# Machine-learning estimates for known or invented materials (not simulated directly)

| formula | symmetry | case | method | remark | result |
|---|---|---|---|---|---|
| Ti₂IrB₂ | Pnnm, #58 | - | ML-r²SCAN | - | imaginary dielectric function ε2 (interband only) at 0.5 eV 52 |
| Nd2ZnS4 | Pnma | (210) surface, from the bulk band edges | ML-HSE06 | 4f levels left out | CBM depth below vacuum 3.25 eV |
| BiAsTeSe₂ | R3m, #160 | - | ML-r2SCAN+rVV10 and r2SCAN | - | infrared intensity sum 4370 km/mol |
| Rh₆Ag₅Sb | Immm, #71 | - | ML-r²SCAN | - | cohesive energy with SOC 3.95 eV atom⁻¹ |
| BP | F-43m | B on P's site, in the growth that favours it most | ML-r2SCAN with HSE06 band edges | further charges may be stable | charge-state 0 formation energy (EF at the VB maximum) 3.12 eV |
| MgAlFeAgAu8 | P3m1 | - | ML-r²SCAN | - | ε′(633 nm) -13.5 |
| Rb₃MnCuF₈ | P1, #1 | - | ML-r2SCAN+U and HSE06 | - | infrared intensity sum 2634 km/mol |
| In₀.₀₆₂₅Al₀.₉₃₇₅As₀.₅P₀.₅/GaAs₁₋ₓSbₓ (x = 0.1875) heterojunction (substrate: GaAs(110)) | - | - | ML-HSE06 + spin-orbit coupling | - | estimated Eg(In₀.₀₆₂₅Al₀.₉₃₇₅As₀.₅P₀.₅) 2.03 eV |
| Tl2MoBr4Cl2 | C2/m | - | ML-r2SCAN+U+rVV10 shifted to the HSE06 gap | - | direct-transition absorption onset at α = 10 × 10⁴ cm⁻¹ 2.37 eV |
| Ba3Cr2O7 | P-1 | - | ML-r2SCAN+U | - | minimal lattice thermal conductivity (k_min) 1.08 W/m-K |
| Sr₄Zr₃O₁₀ | I4/mmm, #139 | - | ML-r²SCAN | - | Debye characteristic temperature from the first moment of the phonon spectrum 546 K |
| Sr₂Pd₃ZnGe₄ | P-4m2, #115 | - | ML-r²SCAN | - | reflectivity (633 nm) 65.3 % |
| S₅H₁₄N₂O₇Te₂V | P2₁, #4 | - | ML-r2SCAN+rVV10 | - | mean-field critical temperature 4.4 K |
| Nb₂C(01−11) (anti-CdI2 type)–Ca(001) interface | - | - | ML-r2SCAN+rVV10 | this method failed a lab check | angle of contact 0 degrees |
| orthorhombic TaB(010) deposited on tetragonal KN₃(100) | - | - | ML-r2SCAN+rVV10 | - | shortest interatomic distance across the interface 1.99 angstrom |
| orthorhombic Sc₂Te₃(001) grown on BaPdO₃(100) [Pm-3m] | - | - | ML-r2SCAN+rVV10 with HSE06 band edges | - | conduction band offset ΔEc (positive if lower in BaPdO₃) 0.40 eV |
| MnCrCu₁₁S₁₀ | P-3m1, #164 | - | ML-r²SCAN | - | ρ 4.92 g/cc |
| VMnRuGe | P3m1 | - | ML-r²SCAN | - | Debye sound velocity vD 3.58 km s⁻¹ |
| BaAg2SnTe2S2 | C2 | at 300 K | ML-r2SCAN+rVV10 | - | percentage of the inverse lifetime of heat-carrying phonons due to four-phonon collisions 22.3 |
| Ca3Si2Ge4Te15 | C2/c | at 300 K | ML-r²SCAN | - | median mean free path (MFP) of heat-conducting phonons 9.9 nm |
| Ti4TeAs6Se3S12 | P3m1 | - | ML-r2SCAN+rVV10 | - | magnetic moment per atom 0.000 μ_B/atom |
| Cr2Cl3 | C2/m | - | ML-r2SCAN+rVV10 and r2SCAN | - | highest polar longitudinal optical phonon frequency 344 cm⁻¹ |
| NbVNi | Amm2, #38 | - | ML-r²SCAN | - | reflectivity (550 nm) 60.6 % |
| Sr₄ZnFeSnO₇ | Cm, #8 | - | ML-r2SCAN+U | - | max. atomic moment 3.27 Bohr magnetons |